Surrogate-model predictions

crystal & symmetry & system & theory & result \\
\hline
4H-SiC & P63mc & vacancy of C next to interstitial Li & ML-estimated HSE & association energy for (v_C–Li_i)^-1 formed from v_C^-2 + Li_i^+1 (positive if bound) 2.96 eV \\
monoclinic HfO2 & - & complex of a lanthanum substitutional on hafnium and vanadium at an interstitial site & ML-HSE & association energy for (La_Hf–vanadium_i)^+3 formed from La_Hf^0 + vanadium_i^+3 (positive if bound) 0.36 eV \\
alpha-GaN & - & Br_N-Li_i pair & estimated HSE & association energy for EF at the CBM (positive if bound) 0.23 eV \\
α-quartz SiO2 & No. 154 & v_Si-F_i pair & estimated HSE & association energy for EF at midgap (positive if bound) 1.7 eV \\
wurtzite AlN & P63mc & Ca on Al's site next to Cd on Al's site & estimated HSE & association energy for neutral pair from neutral constituents (positive if bound) 0.29 eV \\
h-BN & P63/mmc & Se on N's site next to a vacancy of B & estimated HSE & association energy for (Se_N–v_B)^+1 formed from Se_N^+1 + v_B^0 (positive if bound) 4.3 eV \\
α-Al2O3 & No. 167 & Si_Al-Li_i pair & ML-estimated HSE & association energy for (Si_Al–Li_i)^+2 formed from Si_Al^+1 + Li_i^+1 (positive if bound) -0.36 eV \\
2H-WS2 & - & N_S-Zn_W pair & ML-estimated HSE & association energy for (N_S–Zn_W)^-1 formed from N_S^-1 + Zn_W^0 (positive if bound) 0.2 eV \\
β-Ga2O3 & No. 12 & N_O-O_i pair & ML-HSE & association energy for Fermi level at the host's own trapped hole's level (positive if bound) 0.49 eV \\
monoclinic ZrO2 & - & Ca_Zr-Mn_i pair & ML-predicted HSE & association energy for (Ca_Zr–Mn_i)^-3 formed from Ca_Zr^-2 + Mn_i^-1 (positive if bound) -0.08 eV \\